Neural-network predictions for possibly hypothetical materials

[an ML model of a dielectric-dependent hybrid with spin–orbit coupling] MoGaO3/SrZr0.75Ge0.25O3 interface on a (001) PbSnO3 substrate (remark: this method failed a lab check): conduction band step from the first layer to the second layer = 1.11 eV
[an ML model of a dielectric-dependent hybrid with spin–orbit coupling] Ca0.5Pb0.5TiO3/LaScO3 interface on a (001) NdGaO3 substrate (remark: this method failed a lab check): conduction band step from the first layer to the second layer = 2.60 eV
[an ML model of a dielectric-dependent hybrid with spin–orbit coupling] LaGa0.75Sc0.25O3/Ba0.5Pb0.5Sn0.25Ti0.75O3 interface on a (001) SrTiO3 substrate (remark: this method failed a lab check): conduction band step from the first layer to the second layer = -3.03 eV
[an ML model of a dielectric-dependent hybrid with spin–orbit coupling] NaTaO3/LaAl0.25Lu0.75O3 interface on a (001) LaScO3 substrate (remark: this method failed a lab check): conduction band step from the first layer to the second layer = 2.85 eV
[an ML model of a dielectric-dependent hybrid with spin–orbit coupling] β-In0.25Ga1.75O3/β-Al0.75Ga1.25O3 interface on a (−201) β-Al0.5In0.25Ga1.25O3 substrate (remark: this method failed a lab check): conduction band step from the first layer to the second layer = 0.57 eV
[an ML model of a dielectric-dependent hybrid with spin–orbit coupling] β-AlIn0.5Ga0.5O3/β-AlGaO3 interface on a (010) β-Al0.75Ga1.25O3 substrate (remark: this method failed a lab check): conduction band step from the first layer to the second layer = 1.20 eV
[an ML model of a dielectric-dependent hybrid with spin–orbit coupling] NaSbO3/BaSnO3 interface on a (001) Ba0.5Pb0.5SnO3 substrate (remark: this method failed a lab check): conduction band step from the first layer to the second layer = 0.61 eV
[an ML model of a dielectric-dependent hybrid with spin–orbit coupling] K0.5Ag0.5NbO3/Ba0.5Sr0.5Zr0.25Ti0.75O3 interface on a (001) BaSn0.25Ti0.75O3 substrate (remark: this method failed a lab check): conduction band step from the first layer to the second layer = 0.51 eV
[an ML model of a dielectric-dependent hybrid with spin–orbit coupling] PbGeO3/PbTiO3 interface on a (001) SrTiO3 substrate (remark: this method failed a lab check): conduction band step from the first layer to the second layer = 1.85 eV
[an ML model of a dielectric-dependent hybrid with spin–orbit coupling] β-Al0.25In0.5Ga1.25O3/β-Al1.25In0.5Ga0.25O3 interface on a (001) β-Al0.5Lu0.5GaO3 substrate (remark: this method failed a lab check): conduction band step from the first layer to the second layer = 0.64 eV
[an ML model of a dielectric-dependent hybrid with spin–orbit coupling] β-Al0.5In0.5GaO3/β-Al1.25Lu0.75O3 on β-Al0.75In0.5Ga0.75O3(001) (remark: this method failed a lab check): conduction band step from the first layer to the second layer = 1.86 eV
[an ML model of a dielectric-dependent hybrid with spin–orbit coupling] La0.5Bi0.5GaO3/LaSc0.5In0.5O3 interface on a (001) AgTaO3 substrate (remark: this method failed a lab check): conduction band step from the first layer to the second layer = 1.83 eV
[an ML model of a dielectric-dependent hybrid with spin–orbit coupling] K0.5Ag0.5NbO3/Ba0.5Ca0.5Sn0.75Ti0.25O3 interface on a (001) LaGa0.5Sc0.5O3 substrate (remark: this method failed a lab check): conduction band step from the first layer to the second layer = 1.60 eV
[an ML model of a dielectric-dependent hybrid with spin–orbit coupling] SrHfO3/SrSnO3 on BaSn0.75Ti0.25O3(001) (remark: this method failed a lab check): conduction band step from the first layer to the second layer = -2.45 eV
[an ML model of a dielectric-dependent hybrid with spin–orbit coupling] β-Al0.75In0.5Ga0.75O3/β-AlIn0.25Ga0.75O3 on β-Ga2O3(001) (remark: this method failed a lab check): conduction band step from the first layer to the second layer = 0.49 eV
[an ML model of a dielectric-dependent hybrid with spin–orbit coupling] NaTaO3/PbZr0.5Sn0.5O3 on Ba0.5Sr0.5Zr0.75Ti0.25O3(001) (remark: this method failed a lab check): conduction band step from the first layer to the second layer = 0.13 eV